Please note that all values here are machine-learned estimates of the indicated method's results, not actual calculations or measurements. Some random noise has been added.

Result for a single Mo interstitial located at the SiGe(110)/ZrGe boundary (remark: an idealized interface), ML-r2SCAN level, segregation energy per atom (most stable interface position minus a position inside the semiconductor): -1.7 eV.
Next is one Mo atom in an interstitial position in the interfacial region of CuAl (relaxed from COD 9017528)/Si(001) (remark: an idealized interface), where ML-r2SCAN puts the energy of segregation (dopant at the optimal interface site minus dopant in the semiconductor) at -2.3 eV.
The ML-r2SCAN prediction for the segregation energy (negative when the best interface site is more stable than a site inside the semiconductor) of Zn on the Si sublattice at the boundary between Si(110) and a film of Au (remark: an idealized interface) is -1.5 eV.
Method: ML-r2SCAN; property: dopant segregation energy (positive if the dopant prefers the semiconductor interior to every interface site); structure: N occupying one Ge site at the Lu3Si5 (AlB2 type with ordered vacancies)/Ge(111) interface (remark: an idealized interface); value: about -3.8 eV.
ML-r2SCAN puts the dopant segregation energy for a single W interstitial at the buried interface of ZrC-covered Si(111) (remark: an idealized interface) at -2.3 eV.
With exchange and correlation described by ML-r2SCAN, the dopant segregation energy (positive if the dopant prefers the semiconductor interior to every interface site) for the Zn_i defect at the interface between ZrVSi and Si(001) (remark: an idealized interface) is -1.15 eV.
In the ML-r2SCAN description of Zn on the Si sublattice at the junction of BaGe6 and Si(110) (remark: an idealized interface), the energy of segregation (dopant at the optimal interface site minus dopant in the semiconductor) is -1.5 eV.
Note that the ML-r2SCAN best-site segregation energy for an interstitial N atom where amorphous Sc0.9Al0.1O1.5 meets Si(001) (remark: an idealized interface; a learned potential made the glass) is about -2.01 eV.
